Estimated by a model fitted to DFT

Formula & Method & Work of separation [J/m^2] \\
\hline
Pm-3m VTc(100) on Pm-3m HoHg(111) & estimated r²SCAN+rVV10 & 3.38 \\
cubic KH(100) covered by cubic AlAs(111)B & estimated r²SCAN+rVV10 & 0.99 \\